Estimated by a model fitted to DFT

Within ML-HSE06 hybrid DFT, Hf on Ga's site next to Hf on Ga's site in wurtzite GaN in P63mc is found to have a complex binding energy (positive = bound) for Hf_Ga⁺ + Hf_Ga⁺ + e⁻ -> (Hf_Ga–Hf_Ga)⁺ of -0.17 eV. A defect pair of a substitutional Hf impurity at the Ga site and a substitutional Fe impurity at the Ga site in β-Ga₂O₃ in C2/m was studied in estimated HSE06 hybrid DFT, where its complex binding energy (positive = bound) for Fe_Ga⁰ + Hf_Ga⁺ -> (Fe_Ga–Hf_Ga)⁺ equals 0.06 eV.